Estimates, from a fitted model

For each compound: ML-estimated bulk modulus [GPa]; ML-estimated Young modulus [GPa]
SbTe0.75Se0.25 | 39.5 47.4
SAl0.94H0.06 | 37.5 60
I2Ni2O19V4 | 62 97
Bi6O15Si2SrZn | 80 94
BaLa0.2Y0.8MnRuO6 | 141 168
Br2Cl14Cs2Cu | 9.2 11.5
Al4KO8 | 102 127
Nd2S5Pb2 | 59 75
Ge3RhSm | 103 118
YS2 (yttrium disulfide) (space group Fm-3m) | 85 108
CoLa2 | 31.6 30.6
Ru2Si | 251 292
Al0.4Ga0.6PO4 | 35.2 66
CaFeGe2O6 | 108 123
FeB3 | 236 402
BaNdNiO4 | 120 145